Task: estimate the ML-r²SCAN result for Bi3MnO (space group Pm-3m).
Answer: absolute spin polarisation at the Fermi level 1.0 %

Q: What does ML-r2SCAN+rVV10 and r2SCAN give for beryllium dichloride (BeCl2) (space group P3m1)?
A: The hole polaron effective mass is 5.6 m₀.